{"compound": "MgMoO4", "space_group": "R-3m", "method": "ML-r2SCAN", "ωLO,max at Γ [cm-1]": 1018}
{"compound": "Ba3 Li2 Se1 Sn2 Te6", "space_group": "No. 36", "method": "ML-r²SCAN+rVV10", "phonon contribution to the Helmholtz free energy (T = 1000 K) [meV atom⁻¹]": -522}
{"compound": "amorphous Zr54Bi28Hf18 oxynitride with 44% N", "method": "ML-r²SCAN+rVV10", "remark": "a learned potential made the glass", "avg. CN of cations": 5.69}
{"compound": "Al2 Cu3 Mg1", "space_group": "No. 123", "method": "ML-r2SCAN", "reflectance (λ = 450 nm) [%]": 73.6}
{"compound": "Cu9 Hf2 Pt9 Zr4", "space_group": "No. 162", "method": "ML-r2SCAN", "bulk modulus of elasticity [GPa]": 189}
{"compound": "V3B2 deposited on Ga2AsSb(001)", "method": "ML-r²SCAN with HSE06 band edges", "remark": "this method failed a lab check", "hole Schottky barrier [eV]": 0.24}
{"compound": "Ba15H22C14N12O14", "space_group": "No. 69", "method": "ML-r²SCAN+rVV10", "electron effective mass along [001] [m₀]": 2.24}
{"compound": "Ba5 O1 Se4", "space_group": "No. 71", "method": "ML-r²SCAN+rVV10", "estimated direct-gap volume deformation potential aV [eV]": 1.82}
{"compound": "K1 Rh1 S4 Si1", "space_group": "No. 4", "method": "ML-r²SCAN shifted to the HSE06 gap", "photon energy at which the direct absorption coefficient reaches 1 μm⁻¹ [eV]": 2.75}
{"compound": "Rh7Au5Be10", "space_group": "Amm2", "method": "ML-r2SCAN", "minimum unscreened plasma energy over polarizations [eV]": 4.19}
{"compound": "Al1 Cd1 Ga1 S4", "space_group": "No. 131", "system": "for T = 300 K", "method": "ML-r2SCAN", "50% thermal conductivity accumulation frequency [cm-1]": 38.2}
{"compound": "S1 Se1 Sr1", "space_group": "No. 31", "system": "for T = 300 K", "method": "ML-r2SCAN", "median relaxation time τ of the heat carriers [ps]": 5.6}